ML-r²SCAN predicts that melt-quenched amorphous La₀.₄Sr₀.₃₄Si₀.₂₆O₁.₄₆ (remark: a learned potential made the glass) has an energy of formation of -3.36 eV/atom.

ML-r2SCAN+rVV10 gives melt-quenched amorphous titanium silicon boron oxynitride (Si/(Ti+Si+B) = 0.36, B/(Ti+Si+B) = 0.08, N/(N+O) = 0.41) (remark: a learned potential made the glass) an elastic modulus of 136 GPa.

ML-r²SCAN predicts that a-Ni₀.₈₅Ta₀.₁₂Zr₀.₀₃ (remark: a learned potential made the glass) has a formation energy E_f of -0.07 eV/atom.

ML-r2SCAN+rVV10 predicts that P2₁/c Pb₂O₃(10-2) grown on Pnma CuSbS₂(001) (remark: this method failed a lab check) has a work of separation W_sep of 0.77 J m⁻².

ML-r2SCAN+D4 gives the (031) surface of K5(AsO4)F2 (Amm2) an E_vac − E_VBM of 4.14 eV.

ML-r2SCAN+rVV10 predicts that a PtPd₂(0001) slab (P-3m1) has a vacuum work function of 5.28 eV.

ML-r2SCANh predicts that Ra3Nb5O14N (Pc) (remark: without LO-TO splitting) has a highest phonon wavenumber at q = 0 (without LO–TO splitting) of 974 1/cm.

ML-r2SCAN+rVV10 with HSE06 band edges predicts that monolayer α-In2Se3 (tetrahedral In down) on AuAl2(111) (remark: this method failed a lab check) has an n-type barrier height of 0.15 eV.

ML-r2SCANh gives ZnGaAgGeO₄ (I-4) a formation energy of -1.40 eV/atom.

ML-r²SCAN predicts that a neutral O vacancy defect (Vac_O) in PrZr₃O₂ (Fddd) (O-rich regime) has a formation energy of 6.16 eV.

ML-r²SCAN predicts that a-Co₀.₇₂B₀.₁₆Fe₀.₀₇Ta₀.₀₅ (remark: a learned potential made the glass; the modulus is about 15% above a fully relaxed glass's) has an elastic modulus of 176 GPa.

ML-HSE gives Sc8SnSe3S3 (R-3m) an estimated energy gap of 0.00 eV.